Surrogate-model predictions

estimated hybrid DFT (HSE06) predicts that Sn on Hf's site next to interstitial Ni in monoclinic HfO2 [P21/c] has an E_bind for neutral pair from neutral constituents (energy cost of separating the pair) of 0.39 eV.